Compound	Space group	System	Theory	Remark	Result
Ga1 Sb2(001)	P21/c, monoclinic	from the bulk band edges	ML-hybrid DFT (HSE06)	-	ionization potential 4.58 eV
As3 Ca6 P4 Zn4	P-1, triclinic	Zn vacancy (V_Zn), in the growth that favours it most	ML-r2SCAN+rVV10 with HSE06 band edges	further charges may be stable	formation energy with Fermi level in mid gap 0.40 eV
Rb4ScIn3S8	R-3m	-	ML-DFT (r2SCAN)	-	formation energy -1.31 eV/atom
SrGe3F6	P312	temperature: 300	ML-DFT (r2SCAN)	-	mean lattice thermal conductivity with one isotope of each element at 300 K by the Boltzmann equation in r2SCAN 0.84 W/(m K)
Zn2Cd3HgS6	R-3m	(0001) surface	ML-r2SCAN+rVV10	-	ionization potential 6.02 eV
Ag1 Cu1 F5(20-1)	C2/m, monoclinic	from the bulk band edges	ML-r2SCAN+U	-	ionization potential 8.98 eV
Ag2 Sc1 Sn1(110)	Cmcm, orthorhombic	-	ML-DFT (r2SCAN)	-	surface energy 0.97 J/m2
Mg1 O5 Si2	P-1, triclinic	-	ML-r2SCAN and HSE06	-	electronic permittivity 2.74
S5 Sb1 Sc2	P-1, triclinic	-	ML-r2SCAN+rVV10	-	electron effective mass 0.89 m_e
ordered GaSb0.5P0.5	P-4m2, tetragonal	-	ML-r2SCAN and r2SCAN+rVV10	-	static dielectric constant 14.3
Co2 Mg1 Th2	Immm, orthorhombic	neutral Th vacancy (V_Th), Th-rich	ML-DFT (r2SCAN)	-	formation energy 2.58 eV
TiSb2(112)/GdVO4(100) contact	-	-	ML-r2SCAN+rVV10 with HSE06 band edges	this method failed a lab check; 4f levels left out	electron barrier 0.43 eV
As1 Ni2 Ti1	Fm-3m, cubic	-	ML-DFT (r2SCAN)	-	formation energy -0.40 eV/atom
Al2 Cs1 F15 Ti2	C2, monoclinic	-	ML-r2SCANh	-	electronic permittivity 2.08
YNi3/InGaP2(001) metal-semiconductor junction	-	-	ML-r2SCAN with HSE06 band edges	this method failed a lab check	electron barrier 0.51 eV
O9 Ru1 V3	Cc, monoclinic	-	ML-r2SCAN+U	-	bulk modulus 45.7 GPa